Estimated by a model fitted to DFT

With estimated r2SCAN+rVV10, we obtain for the Cu(001)/Mo-terminated cubic perovskite-type SrMoO3(001) interface (remark: this method has passed no lab check, and failed one on pairs that react) a work of separation of 1.7 J/m². Calculations on I4/mmm Rb2CaH4(001) on Fm-3m SrS(100) with estimated r2SCAN+rVV10 yield a work of separation of 0.54 J/m². With estimated r2SCAN+rVV10, we obtain for a film of hexagonal Hf5Ge3(10-10) on orthorhombic ZrGe(110) a work of separation of 3.84 J/m². Calculations on a film of trigonal IrGe4(0001) on cubic Na(111) with estimated r2SCAN+rVV10 yield a work of separation of 1.44 J/m².